K4ZnSb2(010) slab in C2221, from the bulk band edges by ML-r2SCAN+rVV10 => VBM depth below vacuum 2.5 eV
BaLiAgF4 in Pbcm, (100) surface, from the bulk band edges by ML-r²SCAN => VBM depth below vacuum 5.6 eV
UMo9S2I26(10-3) slab in Pm, from the bulk band edges by ML-HSE => VBM depth below vacuum 6.2 eV
C8H10SrN2O7(10-1) slab in C2/c, from the bulk band edges by ML-HSE => VBM depth below vacuum 6.9 eV
Sr3ZrSe5(100) slab in P21/c, from the bulk band edges by ML-HSE => VBM depth below vacuum 4.8 eV
Gd3VO7(102) slab in P-1, from the bulk band edges by ML-HSE => VBM depth below vacuum 7.1 eV
BaPoGeO5 in C2/c, (011) surface, from the bulk band edges by ML-HSE => VBM depth below vacuum 5.6 eV
Mg2Si3O8 in P63mc, (21-30) surface, from the bulk band edges by ML-HSE => VBM depth below vacuum 8.3 eV
Al2Mo3O12(010) slab in Pbcn, from the bulk band edges by ML-HSE => VBM depth below vacuum 11.0 eV
Sr3Cu2Sc2O5Se2(001) slab in I4/mmm, from the bulk band edges by ML-HSE => VBM depth below vacuum 5.7 eV
Ge2ZnO3(010) slab in Immm, from the bulk band edges by ML-r2SCAN+U => VBM depth below vacuum 4.9 eV
C12H8Cl2N4Cd in P21/c, (010) surface, from the bulk band edges by ML-r2SCAN+rVV10 => VBM depth below vacuum 6.6 eV
BaMoO4(100) slab in I41/a, from the bulk band edges by ML-HSE => VBM depth below vacuum 8.2 eV
Na4TlRh3O8(11-26) slab in R-3m, from the bulk band edges by ML-r²SCAN => VBM depth below vacuum 3.9 eV
Mg4Ni2TcO8 in Pmmn, (021) surface, from the bulk band edges by ML-r2SCAN+U => VBM depth below vacuum 4.6 eV
RbLa(SO4)2(10-1) slab in P21/c, from the bulk band edges by ML-HSE => VBM depth below vacuum 8.5 eV
ZnGa2SiN4(101) slab in I-42m, from the bulk band edges by ML-HSE => VBM depth below vacuum 6.6 eV
pyrochlore-type Am2Zr2O7(210) slab, from the bulk band edges by ML-r²SCAN => VBM depth below vacuum 4.2 eV
Ca2CuF6(001) slab in Cmce, from the bulk band edges by ML-r²SCAN => VBM depth below vacuum 7.5 eV
Ba2BTaO6(100) slab in Fm-3m, from the bulk band edges by ML-r2SCAN+U => VBM depth below vacuum 4.4 eV
CrV3O7(01-1) slab in P-1, from the bulk band edges by ML-r²SCAN => VBM depth below vacuum 5.2 eV
K2CN2(001) slab in C2/m, from the bulk band edges by ML-r²SCAN => VBM depth below vacuum 2.8 eV
Ba3PtZrSe2S4 in Cc, (101) surface, from the bulk band edges by ML-HSE => VBM depth below vacuum 5.2 eV
BeSn3RuF4 in P-43m, (110) surface, from the bulk band edges by ML-r2SCAN+rVV10 => VBM depth below vacuum 5.1 eV
Ba5Mn9Co6O32 in C2/m, (100) surface, from the bulk band edges by ML-HSE => VBM depth below vacuum 4.5 eV
Ca4Ti3Sn3O16(21-30) slab in P63mc, from the bulk band edges by ML-r²SCAN => VBM depth below vacuum 6.5 eV
MnHfNb2O8(010) slab in Cmmm, from the bulk band edges by ML-HSE => VBM depth below vacuum 6.9 eV
CuMo2O7 in P-1, (2-11) surface, from the bulk band edges by ML-r²SCAN => VBM depth below vacuum 7.9 eV
NiSiS3(30-1) slab in C2/m, from the bulk band edges by ML-HSE => VBM depth below vacuum 6.8 eV
La3O3(PO4) in C2/m, (11-2) slab, from the bulk band edges by ML-HSE => VBM depth below vacuum 6.6 eV
Y3CuO6(1-10) slab in P-1, from the bulk band edges by ML-HSE => VBM depth below vacuum 7.0 eV
Ni2P2O7(001) slab in P-1, from the bulk band edges by ML-HSE => VBM depth below vacuum 8.9 eV